Surrogate-model predictions for possibly hypothetical materials (not first-principles results):

Ag$_{2}$HgS$_{2}$ in P$\bar{3}$, missing silver atom ($\mathrm{v_{Ag}}$), growth conditions most conducive to defect formation by ML-r²SCAN with HSE06 band edges (remark: further charges may be stable) => formation energy with the Fermi level at midgap 0.42 eV
RhSnY in Pnma by ML-DFT-r2SCAN => enthalpy of formation -0.95 eV per atom